compound  theory  remark  formation energy per atom [eV/atom]
amorphous Nb36Mg33Si31 oxide  ML-r2SCAN+rVV10  a learned potential made the glass  -2.9
amorphous Si47Fe25Ge21Ba7 oxide  ML-r2SCAN+rVV10  a learned potential made the glass  -2.6
a-Nb15.7Si11.1Ge4O69.3  ML-r2SCAN+rVV10  a learned potential made the glass  -2.7
a-Y21.8Zr11.8Ti3.3O63  ML-r2SCAN+rVV10  a learned potential made the glass  -3.8